Machine-learning estimates, not calculations

{"compound": "Si3N4", "system": "Ti interstitial in the +3 charge state, β-phase", "method": "ML-predicted r2SCAN", "migration barrier [eV]": 0.67}
{"compound": "2H-MoS2", "space_group": "P63/mmc", "system": "extra, interstitial Co atom next to interstitial H", "method": "ML-HSE06", "remark": "shallow levels aren't counted", "+2/0 level relative to the VBM [eV]": 0.43}
{"compound": "baddeleyite (ZrO2)", "system": "nearest-neighbour configuration of the Ga_Zr substitutional defect and substitutional Sn on the Zr site", "method": "surrogate HSE06", "remark": "shallow levels aren't counted", "E(+1/0) − E_VBM [eV]": 0.59}
{"compound": "c-BN", "system": "nearest-neighbour configuration of the Re-on-B substitution and the Si_B substitutional defect", "method": "estimated HSE06", "binding energy (positive if they attract) (Re_B(-1) + Si_B(-1) → Re_B–Si_B(-2)) [eV]": 1.8}
{"compound": "wurtzite BeO", "system": "interstitial Sb [+3]", "method": "ML-predicted r2SCAN", "migration energy [eV]": 2.72}
{"compound": "zinc-blende ZnS", "system": "interstitial Co atom carrying total charge +2", "method": "estimated r2SCAN", "migration enthalpy [eV]": 0.51}
{"compound": "YOF", "space_group": "R-3m", "system": "vacancy-mediated La diffusion, rhombohedral, on Y's site, paired with a vacancy of Y, charge -3", "method": "ML-estimated r2SCAN", "rate-limiting migration barrier [eV]": 3.16}
{"compound": "wurtzite GaN", "system": "Na at a site normally held by Ga and Nb at a site normally held by Ga side by side", "method": "ML-predicted HSE06", "remark": "shallow levels aren't counted", "position of the 0/-1 level above the VBM [eV]": 3.01}
{"compound": "cuprite Cu2O", "system": "nearest-neighbour pair of Mn occupying one Cu site and Be substituting for Cu", "method": "ML-HSE06", "remark": "shallow levels aren't counted", "+2/+1 transition level relative to the CBM (downward) [eV]": 1.2}
{"compound": "α-Al2O3", "space_group": "R-3c", "system": "La on Al's site next to Sn on Al's site", "method": "ML-estimated HSE06", "binding energy for La_Al(+1) + Sn_Al(+1) → La_Al–Sn_Al(+2) [eV]": -0.07}
{"compound": "elemental silicon", "system": "interstitial Cr atom complexed with an interstitial vanadium atom", "method": "ML-estimated HSE", "pairing energy for neutral pair from neutral constituents (isolated defects minus complex) [eV]": 1.11}
{"compound": "β-Ga2O3", "space_group": "C2/m", "system": "C on O's site next to Mo on Ga's site", "method": "ML-predicted HSE06", "remark": "shallow levels aren't counted", "+3/+2 charge-state transition energy above the VBM [eV]": 1.76}
{"compound": "α-quartz SiO2", "system": "Na substituting for Si with Cu at an interstitial site as its nearest neighbour", "method": "ML-HSE06", "remark": "shallow levels aren't counted", "ε(0/-1) referenced to the valence band edge [eV]": 2.73}
{"compound": "zinc-blende GaAs", "space_group": "F-43m", "system": "complex of Cu on the Ga site and an extra, interstitial N atom", "method": "ML-estimated HSE06", "remark": "shallow levels aren't counted", "depth of the 0/-1 level below the CBM [eV]": 1.12}
{"compound": "bixbyite indium sesquioxide", "space_group": "#206", "system": "complex formed by an oxygen vacancy defect and the vanadium interstitial", "method": "ML-HSE06", "binding energy of the complex for neutral pair from neutral constituents (positive if bound) [eV]": 0.7}
{"compound": "diamond", "system": "Sn on C's site next to interstitial Cr", "method": "surrogate HSE06", "stabilization energy of the pair in Sn_C(0) + Cr_i(+2) → Sn_C–Cr_i(+2) [eV]": 0.77}